Estimated by a model fitted to DFT

Q: What does ML-estimated HSE06 give for Y on Ga's site next to interstitial O in beta-Ga2O3 (space group C2/m)?
A: The complex binding energy for (Y_Ga–Oᵢ) (q = 0) formed from Y_Ga (q = 0) + Oᵢ (q = 0) (positive means attraction) is 0.42 eV.

Q: What does surrogate HSE06 give for Na on In's site next to S on O's site in bixbyite In2O3 (space group Ia-3) (remark: shallow levels aren't counted)?
A: The trap level E_t − E_v (0/2−) is 2.44 eV.

Q: What does estimated HSE06 give for the Zr_Hf–Hfᵢ center in monoclinic HfO₂ (remark: shallow levels aren't counted)?
A: The trap level E_t − E_v (3+/2+) is 3.75 eV.

Task: estimate the estimated HSE06 result for Sn on Si's site next to interstitial vanadium (V, which isn't a vacancy) in 4H-SiC (space group P63mc).
Answer: complex binding energy for neutral pair from neutral constituents (positive means attraction) 0.21 eV

Task: estimate the ML-estimated HSE06 result for a complex of substitutional fluorine and the vanadium interstitial in C (space group Fd3̄m).
Answer: complex binding energy for (F_C–vanadiumᵢ) (q = 0) formed from F_C (q = -1) + vanadiumᵢ (q = +1) (positive means attraction) 6.57 eV

Q: What does ML-HSE06 give for Ge on In's site next to Re on In's site in InGaZnO4 (space group P2/m) (an ordered alloy)?
A: The complex binding energy for neutral pair from neutral constituents (positive means attraction) is -0.02 eV.

Q: What does ML-HSE06 give for Mg on Ge's site next to interstitial vanadium (V, which isn't a vacancy) in rutile GeO2 (space group P42/mnm) (remark: shallow levels aren't counted)?
A: The trap level E_t − E_v (+/0) is 2.93 eV.

Task: estimate the ML-estimated r²SCAN result for Nbᵢ diffusion in ordered zinc-blende SiGe (space group F4̄3m) (net charge +4).
Answer: migration barrier 1.89 eV